Estimated by a model fitted to DFT

[estimated HSE06] 4H-CSi (space group P6_3mc, no. 186), Cl–N complex (Cl_{i}–N_{i}) (remark: shallow levels aren't counted): (+2/+1) CTL above the VBM = 0.76 eV
[estimated r2SCAN] monoclinic HfO2, interstitial I diffusion, -1 charge state: migration barrier = 1.72 eV
[ML-HSE06] baddeleyite (O2Zr), In–Mg complex (In_{Zr}–Mg_{Zr}) (remark: shallow levels aren't counted): (-1/-3) CTL above the VBM = 1.73 eV
[ML-predicted HSE06] alpha-quartz SiO2 (space group P3221), Ag on Si's site next to Y on Si's site (remark: shallow levels aren't counted): (-3/-4) CTL above the VBM = 5.14 eV
[ML-HSE06] alpha-Al2O3 (space group R-3c), Li on Al's site next to Li on Al's site (remark: shallow levels aren't counted): (+2/+1) CTL above the VBM = 0.39 eV